Estimated by a model fitted to DFT

monoclinic Ga2O3, complex of Mo at a Ga site and Nb at a Ga site by ML-predicted HSE06 (remark: shallow levels aren't counted) -> transition level above valence band (+4/+3) 1.38 eV
wurtzite ZnO, 1NN complex of one C atom in an interstitial position with Li on the Zn sublattice by ML-predicted HSE06 (remark: shallow levels aren't counted) -> transition level below conduction band (0/-1) 0.04 eV
α-quartz SiO2, substitutional Hf on the Si sublattice paired with I at an O site by ML-estimated HSE06 -> association energy for Hf_Si(0) + I_O(+2) + h⁺ → Hf_Si–I_O(+3) 1.71 eV
4H-SiC, 1NN complex of Mo on the C sublattice with C at an interstitial site by ML-estimated HSE06 (remark: shallow levels aren't counted) -> +1/0 ionization level above the VBM 1.34 eV
monoclinic HfO2, interstitial Hf next to interstitial O by surrogate HSE06 (remark: shallow levels aren't counted) -> +2/+1 thermodynamic level (from VBM) 4.03 eV
ZnS (space group F-43m), migration of interstitial Ge, zinc-blende, charge +2 by estimated r2SCAN -> rate-limiting migration barrier 0.85 eV
silicon, Cd interstitial in the 0 charge state by ML-r2SCAN -> migration barrier 0.88 eV
zinc-blende GaSb, Hf on Ga's site next to P on Ga's site by ML-estimated HSE06 (remark: shallow levels aren't counted) -> +3/+1 level below the conduction band minimum 0.65 eV
anatase TiO2 (space group I41/amd), Sc_Ti-Co_i complex by ML-predicted HSE06 -> E_B (neutral) 3 eV